According to ML-r²SCAN+rVV10, the (111̄) face of ZnBe₄Te₅ (P2₁) has an ionization potential (IP) of 5.59 eV.
At the ML-r2SCAN level, the (110) face of InAlF₆ (Fm3̄m) shows an ionization potential (IP) of 9.86 eV.